Properties predicted by machine learning for materials that may not exist (not calculations):

1. a-Ba<sub>0.9</sub>Si<sub>0.1</sub>O<sub>1.1</sub>/InAlAs<sub>2</sub> stack: ML-r²SCAN with hybrid band edges (remark: a learned potential made the glass; this method failed a lab check) electron barrier 1.13 eV
2. a-Ga<sub>0.9</sub>Sc<sub>0.1</sub>O<sub>0.91</sub>N<sub>0.39</sub>/1L-MoS<sub>2</sub> stack: ML-r²SCAN with hybrid band edges (remark: a learned potential made the glass; this method failed a lab check) electron barrier 0.47 eV
3. a-Zr<sub>0.6</sub>Al<sub>0.4</sub>O<sub>1.8</sub>/1L-MoS<sub>2</sub> stack: ML-r²SCAN with hybrid band edges (remark: a learned potential made the glass; this method failed a lab check) electron barrier 2.06 eV
4. amorphous Dy0.6Hf0.4O1.46N0.16 on SiGe: ML-r²SCAN with hybrid band edges (remark: a learned potential made the glass; this method failed a lab check; 4f levels left out) electron barrier 1.95 eV
5. a-Ga<sub>0.7</sub>Al<sub>0.3</sub>O<sub>1.09</sub>N<sub>0.27</sub>/Ge stack: ML-r²SCAN with hybrid band edges (remark: a learned potential made the glass; this method failed a lab check) electron barrier 0.73 eV
6. a-Zr<sub>0.9</sub>Mg<sub>0.1</sub>Se<sub>1.9</sub>/GaN stack: ML-r²SCAN with hybrid band edges (remark: a learned potential made the glass; this method failed a lab check) electron barrier 0.73 eV
7. a-Nb<sub>0.9</sub>Zr<sub>0.1</sub>O<sub>2.45</sub>/GaN stack: ML-r²SCAN with hybrid band edges (remark: a learned potential made the glass; this method failed a lab check) electron barrier 0.80 eV
8. amorphous Sr0.8P0.2O1.3 on InAs: ML-r²SCAN with hybrid band edges (remark: a learned potential made the glass; this method failed a lab check) electron barrier 3.24 eV